These calculated values have been blurred a little, so none is exact

formula	space group	system	functional	remark	result
tetragonal SrTiO3	I4/mcm	La on Sr's site next to Na on Sr's site	approximate HSE	sensitive to the host's soft mode; the perfect host can distort, which the reference lacks	binding energy for neutral defects (energy released on pairing) 3.09 eV
monoclinic zirconium(IV) oxide	P21/c, #14	complex of Y on the Zr site and La on the Zr site	approximate HSE	-	binding energy for Fermi level at the conduction band minimum (energy released on pairing) -0.21 eV
beta-Si3N4	P63/m	Mg on Si's site next to O on N's site	approximate HSE	-	(0/-1) thermodynamic transition level below the conduction band edge 4.79 eV
monoclinic gallium sesquioxide	-	complex of a native O interstitial and a native O interstitial	approximate HSE	-	binding energy for (O_i–O_i)[+2] formed from O_i[+1] + O_i[+1] (energy released on pairing) -0.42 eV
zircon-type hafnium(IV) silicate	I41/amd, #141	interstitial Co (Co_i) diffusion, +1 charge state, unpaired electrons: 2	approximate r²SCAN	By the program's test, r2SCAN's top is a crossing of two electronic states, and not a smooth saddle	migration energy along [0 0 1] 0.94 eV
HfZrO4	Pc	Mg on Hf's site next to a vacancy of O, an ordered alloy	approximate HSE	the host may rearrange around Mg_Hf–v_O(+2); a lower state of Mg_Hf–v_O(+2) may be missing	(+2/0) thermodynamic transition level above the valence band edge 1.47 eV
α-aluminum(III) oxide	-	complex of interstitial Cu and Ga on the Al site	approximate HSE	the host may rearrange around Ga_Al–Cu_i(-1); the host may rearrange around Cu_i(-1)	binding energy for (Ga_Al–Cu_i)[-1] formed from Ga_Al[0] + Cu_i[-1] (energy released on pairing) 1.44 eV
monoclinic HfO2	P21/c	S on O's site next to interstitial Cu	approximate HSE	the host may rearrange around S_O–Cu_i(+8); S_O–Cu_i(+8) may not be converged; the host may rearrange around S_O(+6); S_O(+6) may not be converged; a level of S_O–Cu_i may be missing	binding energy for (S_O–Cu_i)[+8] formed from S_O[+6] + Cu_i[+2] (energy released on pairing) -2.48 eV
zinc-blende ZnSe	F-43m, #216	interstitial As (As_i) diffusion, +1 charge state	approximate r²SCAN	-	3D migration barrier 0.2 eV
wurtzite gallium mononitride	P63mc, #186	complex of a vacant N site and Ca on the Ga site	approximate HSE	-	binding energy for neutral defects (energy released on pairing) 4.36 eV
2H-WS2	P63/mmc	O on S's site next to Re on W's site	approximate HSE	-	(+1/0) thermodynamic transition level above the valence band edge 1.46 eV
diamond (carbon)	-	complex of substitutional Sn and substitutional Ge	approximate HSE	Ge_C–Sn_C(0) may not be converged	binding energy for (Ge_C–Sn_C)[0] formed from Ge_C[0] + Sn_C[0] (energy released on pairing) -3.34 eV
Si2N2O	Cmc21	P on Si's site	approximate HSE	-	(+1/-1) thermodynamic transition level above the valence band edge 4.34 eV
hexagonal La2O3	P-3m1	Si on La's site next to interstitial O	approximate HSE	-	binding energy for neutral defects (energy released on pairing) 3.1 eV
rhombohedral LaAlO3	R-3c	Ca on La's site next to interstitial H	approximate HSE	-	binding energy for (Ca_La–H_i)[-2] formed from Ca_La[-1] + H_i[-1] (energy released on pairing) -0.13 eV
tetragonal germanium(IV) oxide	-	complex of a vacant O site and F on the O site	approximate HSE	-	binding energy for (F_O–Va_O)[0] formed from F_O[+1] + Va_O[0] + e⁻ (energy released on pairing) 1.05 eV
wurtzite aluminium nitride	-	complex of C on the N site and C on the N site	approximate HSE	-	(-1/-2) thermodynamic transition level above the valence band edge 3.12 eV
rock-salt magnesium monoxide	Fm-3m, #225	interstitial La (La_i) diffusion, +3 charge state	approximate HSE	In r2SCAN a form with the displaced host atom further from the guest, or the host further rearranged, lies up to 0.9 eV below the lowest compact form; The r2SCAN search in 128 sites also met a path whose top is at only about 2.7 eV	3D migration barrier 4.68 eV
elemental silicon-I	-	complex of substitutional C and substitutional Au	approximate HSE	at or just beyond a band edge in HSE06	(-1/-2) thermodynamic transition level above the valence band edge 1 eV
3C-carborundum	F-43m, #216	complex of interstitial H and Al on the Si site	approximate HSE	-	binding energy for Fermi level at the conduction band minimum (energy released on pairing) -0.06 eV
wurtzite beryllium monoxide	P63mc, #186	oxygen–beryllium divacancy	approximate HSE	v_Be–v_O(-4) is lower with its parts further apart; v_Be–v_O(-4) may not be converged	binding energy for (Va_Be–Va_O)[-4] formed from Va_Be[-2] + Va_O[-2] (energy released on pairing) -1.61 eV
zinc-blende gallium(III) antimonide	F-43m, #216	complex of a vacant Sb site and Si on the Sb site	approximate HSE	Si_Sb–v_Sb(-2) can rearrange into a lower defect; the host may rearrange around Si_Sb–v_Sb(-2); Si_Sb–v_Sb can rearrange into a lower defect; v_Sb(-1) can rearrange into a lower defect; v_Sb can rearrange into a lower defect	binding energy for (Si_Sb–Va_Sb)[-2] formed from Si_Sb[-1] + Va_Sb[-1] (energy released on pairing) -0.41 eV
SnO	P4/nmm	Cr migration by the interstitial mechanism, tetragonal, charge +1, unpaired electrons: 3	approximate r²SCAN	If the spin changes on the way, to 5 unpaired electrons, the barrier in r2SCAN could be as low as 1.24 eV; If the spin changes on the way, to 5 unpaired electrons, the barrier in HSE06 could be as low as 1.06 eV	migration barrier within the (0 0 1) plane 1.79 eV
α-quartz SiO2	P3221	F on O's site next to Hf on Si's site	approximate HSE	-	binding energy for (F_O–Hf_Si)[+1] formed from F_O[+1] + Hf_Si[0] (energy released on pairing) 1.28 eV